These calculated values have been blurred a little, so none is exact.

According to approximate HSE06, the energy relative to the main interface site (in place of Ga, in the interior of GaN) for substitutional Mn on the Al or Ga site at the Al0.25Ga0.75N/GaN(0001) heterointerface (2.85·10¹⁴ at./cm²) equals about 0.05 eV.
This section concerns interstitial H next to interstitial O in cubic Y2O3 (Ia-3), whose metastable transition level above valence band (-2/-3) in approximate HSE06 is about 1.84 eV.
Here the binding energy (positive if they attract) (between neutral defects) for a defect pair of Al at the Si position and Na at an interstitial site in α-quartz SiO2 (#154) is given by approximate HSE06 as about 7.7 eV.
For As in place of Ge or Si at the interface of Si0.5Ge0.5 on Si(001) (1.69×10¹⁴ per cm²) (remark: the alloy is an ordered stand-in), the approximate r²SCAN segregation energy (from the interior of Si0.5Ge0.5) is about -0.1 eV.
Turning to a defect pair of C at the O position and Ti at the Hf position in monoclinic ordered Hf0.5Zr0.5O2 (#7, modeled as an ordered alloy), the approximate r²SCAN lowest energy found relative to the nearest pair (charge -2, 4.24 Å apart) amounts to 0.4 eV.
Note that the approximate r²SCAN metastable transition level above valence band (0/-1) for a defect pair of N at the O position and Zr at the Sc position in cubic Sc2O3 is 4.89 eV.
The approximate r²SCAN energy relative to the main interface site (in place of Si, in the first atomic layer of Si0.5Ge0.5) for Tl replacing Ge or Si at the interface between Si0.5Ge0.5 and the Si(110) substrate (1.19·10¹⁴ at./cm²) (remark: the alloy is an ordered stand-in) is 0.1 eV.
Based on approximate r2SCAN+rVV10, the unrelaxed work of separation for the RhTe2–1L h-BN interface is estimated at 0.44 J/m².
According to approximate r²SCAN, the energy relative to the main interface site (in place of In, in the fourth atomic layer of In0.5Ga0.5As) for B replacing Al, Ga or In at the interface of In0.5Al0.5As grown on (001) In0.5Ga0.5As (1.44·10¹⁴ at./cm²) equals 0.03 eV.
In the case of substitutional Si on the Al or Ga site at the AlAs/GaAs(001) heterointerface (0.78·10¹⁴ at./cm²), the segregation energy (from the interior of GaAs) from approximate r²SCAN is about 0.1 eV.
For a defect pair of N at the O position and Zr at the Sc position in cubic Sc2O3 (#206), the binding energy (positive if they attract) (Fermi level at mid-gap) expected from approximate HSE06 is 0.8 eV.
